Estimated by a model fitted to DFT

With ML-r2SCAN+rVV10, we obtain for Pm-3n Mo3Ga(111) on P63/mmc Cd(0001) a W_sep of 2.5 J m⁻².